Machine-learning estimates, not calculations

Formula	Symmetry	Case	Method	Association energy (positive if bound) for (N_O-Sn_Hf)^2+ from N_O^2+ + Sn_Hf^0 [eV]
monoclinic HfO2	P21/c, #14	nitrogen incorporated on the oxygen sublattice next to tin incorporated on the hafnium sublattice	ML-HSE	0.39